Estimates from a network trained on simulations for known or invented materials (not simulated directly):

P4/nmm HfSiS(001) on Pnma SrHfO3(001) by ML-r2SCAN+rVV10 (remark: this method failed a lab check) => work of separation W_sep 0.81 J/m2
hexagonal AgInSnS4 (P6_3cm, #185) by ML-r2SCAN+rVV10 (remark: without LO-TO splitting) => top zone-centre optical mode 350 cm⁻¹
Si0.61Zr0.22P0.17Ox glass by ML-r2SCAN+rVV10 (remark: a learned potential made the glass) => mass per unit volume 2.83 g/cm^3
hexagonal W3Te2Se4 (P-6m2, #187), W-site Nb (Nb_W) by ML-r2SCAN+rVV10 with HSE06 band edges (remark: further charges may be stable) => (0/-) acceptor level above the valence band 0.10 eV
Ba0.5Ca0.5TiO3–AgNbO3 heterointerface grown on KTaO3(001) by an ML model of a dielectric-dependent hybrid+SOC (remark: this method failed a lab check) => conduction band offset ΔEc (positive if lower in the first layer) -0.51 eV
monoclinic MgTi3N2O12 (P2_1, #4) by ML-r2SCAN+U => formation energy per atom -2.08 eV/atom
ScAl3C3(0001) (P6_3/mmc) grown on La(0001) (P6_3/mmc) by ML-r2SCAN+rVV10 (remark: this method failed a lab check) => work of separation W_sep 2.35 J/m2
orthorhombic Sr2In3Zn (Fmmm, #69), interstitial In (In_i) diffusion, path: the easiest by ML-r2SCAN on a learned potential's paths => migration barrier 0.38 eV
AlP(001) contacted by Nb3Ge by ML-r2SCAN meta-GGA => specific interface energy γi 0.65 J/m2
triclinic C16H12N2O3 (P-1, #2) by ML-HSE06 hybrid DFT => estimated energy gap 3.03 eV
trigonal Rb3BiSb2O6 (P-3m1, #164) by ML-r2SCAN meta-GGA => K0 45.7 GPa
tetragonal Cs2RbGa2SbAs2 (I-42d, #122), As-on-Ga antisite (As_Ga) by ML-r2SCAN+rVV10 with HSE06 band edges (remark: further charges may be stable) => (+/0) donor level above the valence band 0.34 eV
orthorhombic Ti2Ni3P3 (Pnma, #62) by ML-r2SCAN meta-GGA => formation energy per atom -0.96 eV/atom
HfZrO4(001) (P2_1) [ferroelectric hafnia (100)] covered by InAs(110) (F-43m) by ML-r2SCAN+rVV10 with HSE06 band edges => valence band offset ΔEv (positive if lower in the substrate) 3.33 eV
Y0.38Al0.34Ta0.15Si0.13Ox glass by ML-r2SCAN meta-GGA (remark: a learned potential made the glass) => estimated E_gap (incl. tail states) 4.20 eV
orthorhombic TcIn6 (Cmcm, #63), indium–technetium anti-site defect pair, charge: 0 by ML-r2SCAN meta-GGA => site-exchange energy for two neighboring atoms 2.17 eV
SrZrO3–LaGa0.5In0.5O3 heterointerface grown on KTaO3(001) by an ML model of a dielectric-dependent hybrid+SOC (remark: this method failed a lab check) => valence band offset ΔEv (positive if lower in the second layer) -0.48 eV
triclinic KCuF5 (P-1, #2) by ML-r2SCAN meta-GGA => hole effective mass mh* 1.31 m_0
rhombohedral ordered GeTe0.5S0.5 (R3m, #160) by ML-r2SCAN and r2SCAN+rVV10 => εs 18.7
orthorhombic CaLa2Te4 (Cmcm, #63), Te-site O (O_Te), in the growth that favours it most by ML-r2SCAN with HSE06 band edges (remark: further charges may be stable) => defect formation energy at mid-gap 1.47 eV
amorphous As78Sc22 oxide by ML-HSE06 hybrid DFT (remark: a learned potential made the glass) => estimated E_gap (incl. tail states) 4.63 eV
GeAsSe(001) (Pnna) covered by AlF3(0001) (R-3c) by ML-r2SCAN+rVV10 with HSE06 band edges => valence band offset ΔEv (positive if lower in the substrate) -6.61 eV
Pnma CaTiO3(100) on Pbca PdS2(001) by ML-r2SCAN+rVV10 with HSE06 band edges => valence band offset ΔEv (positive if lower in the substrate) -2.32 eV
tetragonal La2ZrIr4Sc3 (P4/m, #83) by ML-r2SCAN meta-GGA => plasma energy 2.74 eV
KSrVO4 (Pnma) by ML-r2SCAN meta-GGA => formation energy per atom -2.89 eV/atom
rhombohedral Li18CaCdO14(0001) slab (R3, #146) by ML-r2SCAN meta-GGA => surface formation energy 0.61 J/m2
cubic BiRhS (P2_13, #198), S-site N (N_S), in the growth that favours it most by ML-r2SCAN with HSE06 band edges (remark: further charges may be stable) => defect formation energy at mid-gap 3.54 eV
orthorhombic SrRh2O4 (Pnma, #62) by ML-GW (G₀W₀@r2SCAN) => estimated energy gap 2.01 eV
a-Al2O3 with a largely disordered Be3W overlayer by ML-r2SCAN meta-GGA (remark: a learned potential made the glass; this method failed a lab check) => metal gate effective work function 4.03 eV
Nb2Se3(10-1) (P2_1/m) grown on SrCO3(101) (Pnma) by ML-r2SCAN+rVV10 (remark: this method failed a lab check) => work of separation W_sep 0.38 J/m2
orthorhombic Bi2Te3 (dibismuth tritelluride) (Pnma, #62) by ML-r2SCAN and r2SCAN+rVV10 => εs 68
TaON(100) (P2_1/c) covered by OsSi(100) (P2_13) by ML-r2SCAN+rVV10 with HSE06 band edges => valence band offset ΔEv (positive if lower in the substrate) 2.56 eV